Properties predicted by machine learning for possibly hypothetical materials

[ML-r2SCAN+rVV10] non-crystalline silicon aluminum calcium zirconium oxynitride (Si0.5Al0.32Ca0.09Zr0.09O0.7N0.7) (remark: a learned potential made the glass): mass density = 3.22 g cm⁻³
[ML-r2SCAN meta-GGA] amorphous Fe36Zr32Ni24Y8 (remark: a learned potential made the glass): mass density = 7.13 g cm⁻³
[ML-r2SCAN+rVV10] amorphous Mo39Sr36Al25 oxide (remark: a learned potential made the glass): mass density = 4.51 g cm⁻³
[ML-r2SCAN+rVV10] amorphous In73Ta16W11 oxide (remark: a learned potential made the glass): mass density = 7.19 g cm⁻³
[ML-r2SCAN+rVV10] non-crystalline Hf0.56La0.26Ti0.18O1.87 (remark: a learned potential made the glass): mass density = 7.63 g cm⁻³
[ML-r2SCAN+rVV10] non-crystalline Ba0.5La0.27Al0.23O1.25 (remark: a learned potential made the glass): mass density = 5.31 g cm⁻³
[ML-r2SCAN+rVV10] non-crystalline Se0.77Sb0.14Ge0.09 (remark: a learned potential made the glass): mass density = 4.58 g cm⁻³
[ML-r2SCAN+rVV10] non-crystalline Hf0.67Sr0.16Zr0.17O1.84 (remark: a learned potential made the glass): mass density = 7.91 g cm⁻³
[ML-r2SCAN+rVV10] non-crystalline S0.69Ge0.2Se0.11 (remark: a learned potential made the glass): mass density = 2.65 g cm⁻³
[ML-r2SCAN+rVV10] amorphous In64C27W9 oxide (remark: a learned potential made the glass): mass density = 6.09 g cm⁻³
[ML-r2SCAN+rVV10] non-crystalline Si0.61W0.21Mg0.18O2.03 (remark: a learned potential made the glass): mass density = 3.40 g cm⁻³
[ML-r2SCAN+rVV10] non-crystalline aluminum silicon oxynitride (Al0.89Si0.11O1.419N0.091) (remark: a learned potential made the glass): mass density = 3.10 g cm⁻³